ML-r²SCAN+rVV10 and r²SCAN gives PS2 in C2, no. 5 a largest thickness coupling k2 of 14.22 %. ML-r²SCAN+rVV10 shifted to the HSE06 gap predicts that Tl2FrBS3 in Pmmn, no. 59 has a direct absorption at 589 nm of 0.0 per μm. ML-r2SCAN gives La7NiPd4 in Cm a lowest plasma frequency of 1.97 eV. ML-r2SCAN gives Al2MnMo2As2 in Cmmm, no. 65 a cohesive energy of 4.20 eV/atom. ML-r²SCAN+rVV10 gives LaEuAs2 in P-62m a size of the spin polarisation at Fermi level of 49.6 %. ML-r2SCAN predicts that La3NO3 in Pnma, no. 62 has an elastic constant (C66) of 36.6 GPa. ML-r2SCAN gives Fe7Ti4Zr2 in R-3m, no. 166 a lead of parallel spins over the best other order of 22 meV per magnetic atom. ML-r2SCAN gives In3Rh2 in R-3 a states at Fermi level of 0.463 per eV per atom.